Task: estimate the ML-r²SCAN result for Ga₁₀In₃Si₂Y₁₅ in P6₃/m.
Answer: imaginary permittivity ε″ at 633 nm 22.7

Q: What does ML-r²SCAN give for Hf₃N₂Se₃ in Cm (T/K = 300)?
A: The lattice component of thermal diffusivity is 3.78 mm²/s.

Task: estimate the ML-r²SCAN result for Y3Sn3AgAl2 in P-42m.
Answer: ε2 at 2 eV excluding the intraband (Drude) term 22.8

Task: estimate the ML-r²SCAN result for stannite Ag₂S₄SiZn.
Answer: energy of cohesion 3.52 eV atom⁻¹

Q: What does ML-r²SCAN give for As₂Ca₂Sr in Cmc2₁?
A: The band gap pressure coefficient is -47 meV/GPa.

Task: estimate the ML-r²SCAN result for O₅RuZn₃ in Pbcm.
Answer: net magnetization 0.000 T

Q: What does ML-r²SCAN+rVV10 give for Ba₃SnO(110) (Pm3̄m) grown on BeAl₂O₄(101) (Pnma)?
A: The minimum atom–atom distance between film and substrate is 2.22 angstrom.

Q: What does ML-r²SCANh, of the electrons alone, at long wavelengths give for barium nickel tantalate (Ba₃NiTa₂O₉) in P3̄m1?
A: The index of refraction (n) is 2.09.